The following values are all machine-learning estimates of the named functional's results, rather than calculations or measurements. Some random noise has been added.

In surrogate HSE06, the interstitial trapping energy associated with an extra H atom between lattice sites added to the vacancy-centred SV cluster in germanium (remark: all defects neutral) is 2.1 eV.
For vanadium at an interstitial site at the Sr (fcc)/Ge(111) interface (remark: an idealized interface), we find the surrogate r2SCAN best-site segregation energy to be -1.5 eV.
The entry for the first-neighbour pair formed by a single C atom replacing O and an interstitial S atom in polar orthorhombic HfO2 records the surrogate HSE06 binding energy (energy released when two neutral defects form a neutral pair) as about 2.5 eV.
Checked the surrogate r2SCAN+rVV10 work of separation after relaxation for Pb(001) on WO2(111) (tugarinovite structure) with 1.2e15 atoms/cm² of N trapped beneath the film (remark: this method has passed no lab check, and failed one on pairs that react) and got 0.52 J/m².
Result for the Ni_i defect in the first coordination shell of an empty O lattice site in bixbyite Sc2O3 (remark: all defects neutral), surrogate HSE06 level, binding energy: 2.6 eV.
Checked the surrogate HSE06 binding energy (separated minus paired, all defects neutral) for the nearest-neighbour configuration of a single Ru interstitial and the In-on-Si substitution in SiGe and got 1.5 eV.
This section concerns the first-neighbour pair formed by one Zr atom in place of a host Cu atom and the Mn_i defect in Cu2O (Pn-3m), whose pair stabilization energy (energy saved by combining two neutral defects into a neutral complex) in surrogate HSE06 is 2.3 eV.
